Machine-learning estimates, not calculations

## alpha-Al2O3 [R-3c], Hf on Al's site next to interstitial Ni
surrogate HSE results
pairing energy (positive if bound) for Hf(Al)^• + Ni(i)^• ⇌ (Hf(Al)–Ni(i))^••: -0.27 eV

## 4H-SiC [P63mc, hexagonal], K(i)–Sc(Si)
surrogate HSE results
pairing energy (positive if bound) for Sc(Si)′ + K(i)^• ⇌ (Sc(Si)–K(i))^×: 0.81 eV